# Output of a DFT surrogate (not calculations)

[ML-r2SCAN+rVV10] C2H4LiO5As (P21/c): speed of longitudinal sound waves = 4.21 km s⁻¹
[ML-r²SCAN] Pd-Mg-La-Ag compound Pd3Mg3La2Ag (P1, No. 1): speed of longitudinal sound waves = 3.90 km s⁻¹